Q: What does ML-r2SCAN give for Ca2SnN [Cmcm]?
A: The formation enthalpy is -0.87 eV atom⁻¹.

Q: What does ML-r2SCAN+rVV10 give for AlGaTe2Se [P31c]?
A: The formation enthalpy is -0.58 eV atom⁻¹.